Estimates, from a fitted model

Columns: ML-estimated band gap E_g [eV]; ML-estimated Debye temperature Θ_D [K]; ML-estimated elastic modulus [GPa]; ML-estimated average volume per atom [Å³]
Ag2GeSrTe4 0.83 150 33 30.2
Eu2MnOSe6Si2 2.23 210 50 25.1
Cd2GdInSe5 1.86 192 50 26.7
Al3CuGeSe7 1.99 258 61 23.4
Hg0.4N0.6I 2.40 98.5 17 32.3
Sn0.64Ca0.36Se 1.07 232 64 26.8
F3LaS3Sr3 3.12 337 90 20.9
GdAsPd3S10 1.45 227 46 21.7
Cs3Nb9O32Se4 3.36 331 90 15.48
SrMnSi1.92C0.08O6 5.04 497 120 12.34
Mn4S9 1.98 350 90 19.19
SnH5CI1.09Br1.91N2 2.06 153 14 18.76
Ge0.4Sn0.6O 1.36 343 75 16.43
Mn0.4Ni0.6F2 6.03 430 100 11.83
IMoNdO4 2.30 255 62 18.69
LuScO3 5.90 492 230 12.04